Estimates for ideal, clean interfaces

Li2SiO3 (100) (lithium metasilicate structure) covered by Zr (0001)
functional: ML-predicted r²SCAN+rVV10
remark: this method failed a lab check: a work of adhesion's change between two substrates
work of separation (WoS): 1.05 J m-2

cubic LaH2 (111) grown on trigonal BiPO4 (0001)
functional: ML-predicted r²SCAN+rVV10
remark: this method failed a lab check: work of separation
work of interfacial separation: 1.73 J m-2

tetragonal V3B2 (201) grown on tetragonal BiOI (001)
functional: ML-predicted r²SCAN+rVV10
remark: this method failed a lab check: work of separation
work of interfacial separation: 0.67 J m-2

B-ended ScB2 (11−21) (aluminium diboride structure) covered by Y (0001)
functional: ML-predicted r²SCAN+rVV10
remark: this method has passed no lab check, and failed one on pairs that react
work of separation (WoS): 3.85 J m-2

C2/c Cu6Sn5(001) on Pm-3m NbIr3(100)
functional: ML-predicted r²SCAN+rVV10
work of interfacial separation: 3.92 J m-2

tetragonal Hf2Ge (101) grown on hexagonal AuSn (10-11)
functional: ML-predicted r²SCAN+rVV10
work of interfacial separation: 2.55 J m-2

hexagonal Zn (0001) grown on hexagonal Ru7B3 (11-20)
functional: ML-predicted r²SCAN+rVV10
work of interfacial separation: 3.6 J m-2

N-ended TaN (10−12) (tungsten carbide structure) covered by Pb (001)
functional: ML-predicted r²SCAN+rVV10
remark: this method has passed no lab check, and failed one on pairs that react
work of separation (WoS): 0.89 J m-2

rock-salt InTe (100) grown on orthorhombic TiGe2 (010)
functional: ML-predicted r²SCAN+rVV10
work of interfacial separation: 0.9 J m-2

P-43m Cu3TaTe4(100) on F-43m ScNiSb(100)
functional: ML-predicted r²SCAN+rVV10
work of interfacial separation: 1.58 J m-2

rhombohedral NaTmS2 (0001) grown on hexagonal Sr3GaN3 (0001)
functional: ML-predicted r²SCAN+rVV10
work of interfacial separation: 0.73 J m-2

CsCl-type PrHg (110) grown on hexagonal Mo2GaC (0001)
functional: ML-predicted r²SCAN+rVV10
work of interfacial separation: 3.19 J m-2

β′-TaRu (101) grown on orthorhombic YGe (001)
functional: ML-predicted r²SCAN+rVV10
work of interfacial separation: 2.62 J m-2

Pm-3m TmMg(100) on Pm-3m MgPd(111)
functional: ML-predicted r²SCAN+rVV10
work of interfacial separation: 3.15 J m-2

zinc-blende BeTe (100) grown on stannite Ag2ZnSnS4 (001)
functional: ML-predicted r²SCAN+rVV10
work of interfacial separation: 1.6 J m-2

Pm-3m LuPd(111) on P-3m1 SnS2(0001)
functional: ML-predicted r²SCAN+rVV10
remark: this method failed a lab check: work of separation
work of interfacial separation: 3.55 J m-2